# Output of a DFT surrogate for possibly hypothetical materials

Calculations on LuAgZn₂Te₄ (No. 160) with ML-HSE06+D3 yield an estimated band gap of 1.48 eV.